Formula & Functional & Remark & Estimated optical band gap E$_{g}$ from the Tauc plot [eV] \\
\hline
amorphous Sb27Se47Te26 & ML-r2SCAN with HSE06's shift & a learned potential made the glass; this method failed a lab check & 0.9 \\
amorphous V35Bi33Zr18Nb14 oxide & ML-r2SCAN with HSE06's shift & a learned potential made the glass; this method failed a lab check & 3.8 \\
non-crystalline Hf$_{0.73}$Mg$_{0.18}$La$_{0.09}$O$_{1.78}$ & ML-r2SCAN with HSE06's shift & a learned potential made the glass; this method failed a lab check & 5.6 \\
amorphous Ge27Te41Se32 & ML-r2SCAN with HSE06's shift & a learned potential made the glass; this method failed a lab check & 0.9 \\
amorphous Zn46Si36Hf13Bi5 oxide & ML-r2SCAN with HSE06's shift & a learned potential made the glass; this method failed a lab check & 4.4 \\
amorphous La70Au19Al7Pt4 oxide & ML-r2SCAN with HSE06's shift & a learned potential made the glass; this method failed a lab check & 3.8 \\
non-crystalline phosphorus hafnium zirconium oxynitride (Hf/(P+Hf+Zr) = 0.24, Zr/(P+Hf+Zr) = 0.14, N/(N+O) = 0.33) & ML-r2SCAN with HSE06's shift & a learned potential made the glass; this method failed a lab check & 4.1 \\
non-crystalline Si$_{0.44}$Bi$_{0.37}$Zr$_{0.19}$O$_{1.81}$ & ML-r2SCAN with HSE06's shift & a learned potential made the glass; this method failed a lab check & 4.2 \\